Approximate values from a learned model for real and hypothetical materials.

| compound | functional | remark | predicted Tauc gap [eV] |
|---|---|---|---|
| amorphous Si0.56B0.3Al0.14O1.23N0.37 | ML-r²SCAN with HSE06's shift | a learned potential made the glass; this method failed a lab check | 5.8 |
| amorphous Ta2O5–Ga2O3–SiO2–GeO2 (26.9 mol% Ta2O5, 22.4 mol% Ga2O3, 40.3 mol% SiO2, 10.4 mol% GeO2) | ML-r²SCAN with HSE06's shift | a learned potential made the glass; this method failed a lab check | 5.1 |
| amorphous As17Se83 (at.%) | ML-r²SCAN with HSE06's shift | a learned potential made the glass; this method failed a lab check | 1.5 |
| amorphous In11As13Se76 (at.%) | ML-r²SCAN with HSE06's shift | a learned potential made the glass; this method failed a lab check | 1.4 |
| amorphous Ge13Te10S77 (at.%) | ML-r²SCAN with HSE06's shift | a learned potential made the glass; this method failed a lab check | 1.9 |
| amorphous As6Te60Se34 (at.%) | ML-r²SCAN with HSE06's shift | a learned potential made the glass; this method failed a lab check | 0.6 |
| amorphous HfO2–Nb2O5–Al2O3 (75.8 mol% HfO2, 13.7 mol% Nb2O5, 10.6 mol% Al2O3) | ML-r²SCAN with HSE06's shift | a learned potential made the glass; this method failed a lab check | 4.4 |
| amorphous Si46B36Al12Ca6 oxide | ML-r²SCAN with HSE06's shift | a learned potential made the glass; this method failed a lab check | 7.4 |
| amorphous Sn46Si20Te8Se26 (at.%) | ML-r²SCAN with HSE06's shift | a learned potential made the glass; this method failed a lab check | 0.4 |
| amorphous Ge96P4 oxide | ML-r²SCAN with HSE06's shift | a learned potential made the glass; this method failed a lab check | 4.9 |
| amorphous Al49Si29Sr22 oxynitride with 32% N | ML-r²SCAN with HSE06's shift | a learned potential made the glass; this method failed a lab check | 4.7 |
| amorphous Sn7Se93 (at.%) | ML-r²SCAN with HSE06's shift | a learned potential made the glass; this method failed a lab check | 1.4 |
| amorphous Al70B18Nb12 oxynitride with 22% N | ML-r²SCAN with HSE06's shift | a learned potential made the glass; this method failed a lab check | 4.0 |
| amorphous HfO2–Al2O3–ZrO2–TiO2 (46.9 mol% HfO2, 14.3 mol% Al2O3, 20.6 mol% ZrO2, 18.3 mol% TiO2) | ML-r²SCAN with HSE06's shift | a learned potential made the glass; this method failed a lab check | 4.4 |
| amorphous Hf54Nb35Na11 oxide | ML-r²SCAN with HSE06's shift | a learned potential made the glass; this method failed a lab check | 4.4 |
| amorphous SnO2–ZnO–P2O5 (77.9 mol% SnO2, 16.8 mol% ZnO, 5.3 mol% P2O5) | ML-r²SCAN with HSE06's shift | a learned potential made the glass; this method failed a lab check | 2.5 |